largely disordered CdSc on amorphous HfO2 with 2 O/nm² between them | ML-r²SCAN (remark: a learned potential made the glass; this method failed a lab check) | effective work function of the metal on the dielectric 3.44 eV
double-layer ZnIn2Te4 | ML-r2SCAN+rVV10 (remark: this method failed a lab check) | work of separation 0.282 J/m²
C25H31O2Rh [P1], neutral carbon vacancy (V_C), C-rich | ML-r²SCAN | ΔEf -0.04 eV
Cd2Al2S5 [P-3m1] | ML-r2SCAN+rVV10 | isotopically pure average lattice thermal conductivity at 300 K (r2SCAN, BTE) 5.3 W/mK